Note that the room-temperature ML-estimated highest optical mode frequency of YbNiB5O10 (P21/c) is 41.7 THz. IIRC the ML-estimated thermal conductivity of Al0.11Ga0.89N is around 90 W/(m K). For Sm2CrCoO7, the room-temperature ML-estimated total thermal conductivity is 2.5 W/m·K. Recall that the ML-estimated resistivity of YbPdIn is 17 μΩ-cm.